Surrogate-model predictions

Task: estimate the ML-estimated r²SCAN+rVV10 result for K(110) on ζ-Fe2N-structured W2C(111) (remark: this method has passed no lab check, and failed one on pairs that react).
Answer: interfacial work of separation 1.1 J/m²

Task: estimate the ML-estimated r²SCAN+rVV10 result for Pm-3n Mo3Ga(111) on R-3m Tl2O(0001) (remark: this method failed a lab check: work of separation).
Answer: interfacial work of separation 1.6 J/m²

Task: estimate the ML-estimated r²SCAN+rVV10 result for P6_3/mmc Zr(0001)/Im-3m V(111).
Answer: interfacial work of separation 4.1 J/m²

Task: estimate the ML-estimated r²SCAN+rVV10 result for Pm-3m VTc(110)/I4_1/a SrMoO4(001) (remark: this method failed a lab check: work of separation).
Answer: interfacial work of separation 1.5 J/m²